Estimates for ideal, clean interfaces

surrogate r2SCAN+rVV10 run on tetragonal K2HgO2(001) on hexagonal WSe2(0001) finished: work of separation = 0.27 J/m^2
surrogate r2SCAN+rVV10 run on Ta(110)/TaN-terminated TaN(11−21) (ε-TaN structure) stack (remark: this method has passed no lab check, and failed one on pairs that react) finished: work of separation = 4.29 J/m^2
surrogate r2SCAN+rVV10 run on tetragonal Pb2ZrTiO6(110) [perovskite (100)] on cubic GaAs(100) finished: work of separation = 1.28 J/m^2
surrogate r2SCAN+rVV10 run on cubic TaC(100) on tetragonal TiH2(112) finished: work of separation = 2.15 J/m^2
surrogate r2SCAN+rVV10 run on orthorhombic CoB(110) on rhombohedral RbHoS2(10-14) (remark: this method failed a lab check: work of separation) finished: work of separation = 1.4 J/m^2
surrogate r2SCAN+rVV10 run on hexagonal Ta4AlC3(0001) on CrB-type TaB(010) finished: work of separation = 5.87 J/m^2
surrogate r2SCAN+rVV10 run on Pmmn CuTe(001) on Pnma PdGe(111) finished: work of separation = 0.94 J/m^2
surrogate r2SCAN+rVV10 run on bcc Li(110) on hexagonal ZrNi3(0001) finished: work of separation = 2.19 J/m^2
surrogate r2SCAN+rVV10 run on monoclinic TaSe3(10-1) on orthorhombic Pd7Se4(110) finished: work of separation = 0.74 J/m^2
surrogate r2SCAN+rVV10 run on WC-type ZrTe(10-11) on orthorhombic TiSi(110) finished: work of separation = 2.46 J/m^2
surrogate r2SCAN+rVV10 run on Fm-3m SrO(100) on Cmcm CaPtO3(110) finished: work of separation = 1.13 J/m^2
surrogate r2SCAN+rVV10 run on fluorite ThO2(110) on PbFCl-type NdOCl(001) finished: work of separation = 0.51 J/m^2